Estimates for ideal, clean interfaces

Mg2Ge(110) (Fm-3m) deposited on Mg2Si(110) (Fm-3m) was studied in estimated r²SCAN+rVV10, where its ideal work of separation equals 2.04 J m-2. CaS(100) (Fm-3m) deposited on InBr(010) (Cmcm) was studied in estimated r²SCAN+rVV10, where its ideal work of separation equals 0.36 J m-2. Within estimated r²SCAN+rVV10, Ag(100) (Fm-3m) deposited on PtP2(100) (Pa-3) (remark: this method failed a lab check: work of separation) is found to have an ideal work of separation of 2.05 J m-2. Within estimated r²SCAN+rVV10, P63/mmc Cr2AlC(10-10) on P63/mmc Ti2GaC(0001) is found to have an ideal work of separation of 3.25 J m-2. Cu2SnTe3(010) (Imm2) deposited on HfC(100) (Fm-3m) was studied in estimated r²SCAN+rVV10, where its ideal work of separation equals 0.85 J m-2. CoSi2(111) (Fm-3m) deposited on La2O3(0001) (P-3m1) was studied in estimated r²SCAN+rVV10 (remark: this method failed a lab check: work of separation), where its ideal work of separation equals 1.97 J m-2. P63/mmc Tc(10-11) on P213 PtAl(110) was studied in estimated r²SCAN+rVV10, where its ideal work of separation equals 4.09 J m-2. Within estimated r²SCAN+rVV10, Im-3m Nb(100) on P4/mmm Ba2Nb5O9(001) is found to have an ideal work of separation of 2.43 J m-2. Within estimated r²SCAN+rVV10, Fe(110)/TiSi-terminated Ti5Si3(0001) (Mn5Si3 type) (remark: this method has passed no lab check, and failed one on pairs that react) is found to have an ideal work of separation of 4.14 J m-2. YCo5(10-10) (P6/mmm) deposited on CdCN2(11-20) (R-3m) was studied in estimated r²SCAN+rVV10 (remark: this method failed a lab check: work of separation), where its ideal work of separation equals 1.74 J m-2. Within estimated r²SCAN+rVV10, P-3m1 Ta2C(0001) on I4/mmm TiGa3(112) is found to have an ideal work of separation of 4.13 J m-2. Within estimated r²SCAN+rVV10, Rh(111) (Fm-3m) deposited on Ni3Se2(01-12) (R32) is found to have an ideal work of separation of 2.17 J m-2. RuO2(101) (P42/mnm) deposited on Sr2Ru3O10(10-1) (C2/m) was studied in estimated r²SCAN+rVV10, where its ideal work of separation equals 1.58 J m-2. Pnma YAlO3(100) on R-3m RbDyO2(10-14) was studied in estimated r²SCAN+rVV10, where its ideal work of separation equals 1.23 J m-2. Within estimated r²SCAN+rVV10, Pnma SrCO3(101) on P21/m HfS3(001) is found to have an ideal work of separation of 0.28 J m-2. Within estimated r²SCAN+rVV10, Cmcm ZrTe5(021) on Fm-3m KBr(110) (remark: this method failed a lab check: work of separation) is found to have an ideal work of separation of 0.18 J m-2.